Predictions of a model fitted to DFT for known or invented materials (not calculations).

ML-DFT-r2SCAN run on amorphous SiO2/HfO2 with a mixed-oxide dipole layer (75% Rb, 25% Nd) (remark: a learned potential made the glass; this method failed a lab check; the HfO2 is largely crystalline) finished: ΔV_th = -1.771 V
ML-DFT-r2SCAN run on amorphous SiO2/HfO2 with an oxide layer of 50% Sr and 50% V (remark: a learned potential made the glass; this method failed a lab check; the HfO2 is largely crystalline) finished: ΔV_th = -0.622 V
ML-DFT-r2SCAN run on amorphous SiO2/HfO2 with a mixed-oxide dipole layer (75% Sm, 25% Mg) (remark: a learned potential made the glass; this method failed a lab check; the HfO2 is largely crystalline) finished: ΔV_th = -0.477 V
ML-DFT-r2SCAN run on amorphous SiO2/HfO2 with a mixed-oxide dipole layer (75% B, 25% Sc) (remark: a learned potential made the glass; this method failed a lab check; the HfO2 is largely crystalline) finished: ΔV_th = -0.187 V
ML-DFT-r2SCAN run on amorphous SiO2/HfO2 with a mixed-oxide dipole layer (75% P, 25% Y) (remark: a learned potential made the glass; this method failed a lab check; the HfO2 is largely crystalline) finished: ΔV_th = -0.414 V
ML-DFT-r2SCAN run on amorphous SiO2/HfO2 with a mixed-oxide dipole layer (75% Cs, 25% Pb) (remark: a learned potential made the glass; this method failed a lab check; the HfO2 is largely crystalline) finished: ΔV_th = -1.960 V
ML-DFT-r2SCAN run on amorphous SiO2/HfO2 with an oxide layer of 50% Ag and 50% Ti (remark: a learned potential made the glass; this method failed a lab check; the HfO2 is largely crystalline) finished: ΔV_th = -0.639 V
ML-DFT-r2SCAN run on amorphous SiO2/HfO2 with a mixed-oxide dipole layer (75% Ce, 25% Ag) (remark: a learned potential made the glass; this method failed a lab check; the HfO2 is largely crystalline) finished: ΔV_th = -0.571 V
ML-DFT-r2SCAN run on amorphous SiO2/HfO2 with a mixed-oxide dipole layer (75% In, 25% Ac) (remark: a learned potential made the glass; this method failed a lab check; the HfO2 is largely crystalline) finished: ΔV_th = -0.323 V
ML-DFT-r2SCAN run on amorphous SiO2/HfO2 with an oxide layer of 75% Te and 25% B (remark: a learned potential made the glass; this method failed a lab check; the HfO2 is largely crystalline) finished: ΔV_th = -0.861 V
ML-DFT-r2SCAN run on amorphous SiO2/HfO2 with an oxide layer of 75% Pr and 25% Ce (remark: a learned potential made the glass; this method failed a lab check; the HfO2 is largely crystalline) finished: ΔV_th = -0.557 V
ML-DFT-r2SCAN run on amorphous SiO2/HfO2 with a mixed-oxide dipole layer (50% Nd, 50% Sr) (remark: a learned potential made the glass; this method failed a lab check; the HfO2 is largely crystalline) finished: ΔV_th = -0.931 V
ML-DFT-r2SCAN run on amorphous SiO2/HfO2 with a mixed-oxide dipole layer (75% Ho, 25% P) (remark: a learned potential made the glass; this method failed a lab check; the HfO2 is largely crystalline) finished: ΔV_th = -0.316 V
ML-DFT-r2SCAN run on amorphous SiO2/HfO2 with a mixed-oxide dipole layer (75% Y, 25% Ce) (remark: a learned potential made the glass; this method failed a lab check; the HfO2 is largely crystalline) finished: ΔV_th = -0.442 V
ML-DFT-r2SCAN run on amorphous SiO2/HfO2 with a mixed-oxide dipole layer (75% Tl, 25% La) (remark: a learned potential made the glass; this method failed a lab check; the HfO2 is largely crystalline) finished: ΔV_th = -1.061 V
ML-DFT-r2SCAN run on amorphous SiO2/HfO2 with a dipole layer of Be oxide (10.9×10¹⁴ cations/cm²) (remark: a learned potential made the glass; this method failed a lab check; the HfO2 is largely crystalline) finished: ΔV_th = 0.054 V
ML-DFT-r2SCAN run on amorphous SiO2/HfO2 with a mixed-oxide dipole layer (75% Li, 25% Sn) (remark: a learned potential made the glass; this method failed a lab check; the HfO2 is largely crystalline) finished: ΔV_th = -0.705 V
ML-DFT-r2SCAN run on amorphous SiO2/HfO2 with a mixed-oxide dipole layer (50% Ga, 50% Sr) (remark: a learned potential made the glass; this method failed a lab check; the HfO2 is largely crystalline) finished: ΔV_th = -0.619 V
ML-DFT-r2SCAN run on amorphous SiO2/HfO2 with a mixed-oxide dipole layer (75% In, 25% Sm) (remark: a learned potential made the glass; this method failed a lab check; the HfO2 is largely crystalline) finished: ΔV_th = -0.240 V
ML-DFT-r2SCAN run on amorphous SiO2/HfO2 with an oxide layer of 50% Ge and 50% C, at 3.6×10¹⁴ cations/cm² (remark: a learned potential made the glass; this method failed a lab check; the HfO2 is largely crystalline) finished: ΔV_th = -0.320 V
ML-DFT-r2SCAN run on amorphous SiO2/HfO2 with a dipole layer of Ga oxide (10.9×10¹⁴ cations/cm²) (remark: a learned potential made the glass; this method failed a lab check; the HfO2 is largely crystalline) finished: ΔV_th = 0.134 V
ML-DFT-r2SCAN run on amorphous SiO2/HfO2 with a mixed-oxide dipole layer (75% Nb, 25% W) (remark: a learned potential made the glass; this method failed a lab check; the HfO2 is largely crystalline) finished: ΔV_th = -0.226 V
ML-DFT-r2SCAN run on amorphous SiO2/HfO2 with a dipole layer of V oxide (3.6×10¹⁴ cations/cm²) (remark: a learned potential made the glass; this method failed a lab check; the HfO2 is largely crystalline) finished: ΔV_th = -0.233 V
ML-DFT-r2SCAN run on amorphous SiO2/HfO2 with an oxide layer of 75% Sm and 25% Ta (remark: a learned potential made the glass; this method failed a lab check; the HfO2 is largely crystalline) finished: ΔV_th = -0.357 V